{"compound": "CsCuPu2S4", "space_group": "Cmcm", "method": "ML-r²SCAN", "P(E_F) [%]": 100}
{"compound": "Sr2MgZnSn2 intermetallic", "space_group": "Pmmm", "method": "ML-r²SCAN", "energy of formation including the spin-orbit interaction [eV/atom]": -0.57}
{"compound": "strontium chromium fluoride (Sr2CrF6)", "space_group": "Fm-3m", "method": "ML-r2SCAN+U", "heat capacity per unit mass at constant volume and 298 K [J g⁻¹ K⁻¹]": 0.592}
{"compound": "La16Ce3Ru2Pt8 intermetallic", "space_group": "Cm", "method": "ML-r²SCAN", "lowest Drude plasma frequency [eV]": 1.42}